Estimated by a model fitted to DFT

P63/mmc WS2(0001) on Fm-3m Ar(111) | ML-r2SCAN+rVV10 | work of separation: 0.12 J/m²
rhombohedral MoB2 (01-12)/tetragonal Ba2SnO4 (001) stack | ML-r2SCAN+rVV10 (remark: this method failed a lab check: work of separation) | work of separation: 1.12 J/m²
cubic LaMg (100)/tetragonal Hf5Te4 (100) stack | ML-r2SCAN+rVV10 | work of separation: 1.06 J/m²
trigonal Sb2Te (0001)/hexagonal ZnS (0001)A stack | ML-r2SCAN+rVV10 (remark: this method failed a lab check: work of separation) | work of separation: 0.44 J/m²
cubic LaAlO3 (110)/cubic RbI (100) stack | ML-r2SCAN+rVV10 | work of separation: 0.33 J/m²
tetragonal Nb3Si2 (100)/monoclinic Nb2O5 (001) stack | ML-r2SCAN+rVV10 (remark: this method failed a lab check: work of separation) | work of separation: 2.32 J/m²
Fm-3m YH2(110) on F-43m CdSe(110) | ML-r2SCAN+rVV10 (remark: this method failed a lab check: work of separation) | work of separation: 1.13 J/m²
tetragonal TiAl3 (101)/cubic Ag2O (110) stack | ML-r2SCAN+rVV10 (remark: this method failed a lab check: work of separation) | work of separation: 4.62 J/m²
tetragonal Zr2Ni (110)/cubic YRh2 (111) stack | ML-r2SCAN+rVV10 | work of separation: 4.62 J/m²
trigonal Ta2C (01-11)/cubic Li (110) stack | ML-r2SCAN+rVV10 | work of separation: 2.15 J/m²
cubic K (100)/hexagonal Pt2Si3 (10-10) stack | ML-r2SCAN+rVV10 | work of separation: 1.24 J/m²
hexagonal NbAu2 (11-20)/monoclinic Pt3Si (10-1) stack | ML-r2SCAN+rVV10 | work of separation: 3.41 J/m²
tetragonal TiSb2 (112)/hexagonal C (0001) stack | ML-r2SCAN+rVV10 | work of separation: 0.39 J/m²
orthorhombic Ba2PdF6 (100)/orthorhombic In4Te3 (010) stack | ML-r2SCAN+rVV10 | work of separation: 0.45 J/m²
Pm-3m Ti3InN(110) on Fm-3m Pt(110) | ML-r2SCAN+rVV10 | work of separation: 6.59 J/m²
Fd-3m HfW2(100) on I4/mmm Pa(101) | ML-r2SCAN+rVV10 | work of separation: 4.7 J/m²
Na (110) in contact with Zr-terminated ZrB2 (0001) (aluminium diboride type) | ML-r2SCAN+rVV10 (remark: this method has passed no lab check, and failed one on pairs that react) | work of separation: 1.3 J/m²
cubic MgCu2 (100)/tetragonal Ba2ZrS4 (001) stack | ML-r2SCAN+rVV10 (remark: this method failed a lab check: work of separation) | work of separation: 1.39 J/m²
F-43m CdSe(100) on Fm-3m NaCl(100) | ML-r2SCAN+rVV10 | work of separation: 0.26 J/m²
cubic Cu (100)/monoclinic Ag2SiS3 (001) stack | ML-r2SCAN+rVV10 (remark: this method failed a lab check: work of separation) | work of separation: 1.28 J/m²
tetragonal YSi2 (001)/orthorhombic TiGe2 (111) stack | ML-r2SCAN+rVV10 | work of separation: 1.87 J/m²
cubic TbAs (100)/monoclinic MoO2 (010) stack | ML-r2SCAN+rVV10 | work of separation: 1.18 J/m²
Pm-3m PbTiO3(110) on F-43m ScPtSb(110) | ML-r2SCAN+rVV10 | work of separation: 1.46 J/m²
cubic LuS (100)/cubic LiI (110) stack | ML-r2SCAN+rVV10 (remark: this method failed a lab check: work of separation) | work of separation: 0.35 J/m²
Fm-3m PbSe(111) on I-42d AgGaTe2(101) | ML-r2SCAN+rVV10 | work of separation: 0.32 J/m²
hexagonal TlInS2 (10-12)/cubic Na2S (111) stack | ML-r2SCAN+rVV10 | work of separation: 0.35 J/m²
tetragonal TiSb2 (101)/rhombohedral Ba3V2O8 (01-15) stack | ML-r2SCAN+rVV10 (remark: this method failed a lab check: work of separation) | work of separation: 1.14 J/m²
hexagonal NiSb (10-11)/cubic FeS2 (100) stack | ML-r2SCAN+rVV10 (remark: this method failed a lab check: work of separation) | work of separation: 1.54 J/m²
P6/mmm CoSn(0001) on P21/c Pt5Se4(001) | ML-r2SCAN+rVV10 | work of separation: 2.02 J/m²
tetragonal RuO2 (100)/orthorhombic GeSe (100) stack | ML-r2SCAN+rVV10 (remark: this method failed a lab check: work of separation) | work of separation: 1.26 J/m²
cubic ZrN (100)/cubic HfC (100) stack | ML-r2SCAN+rVV10 | work of separation: 4.16 J/m²
cubic Mo (100)/hexagonal WN (10-10) stack | ML-r2SCAN+rVV10 | work of separation: 3.74 J/m²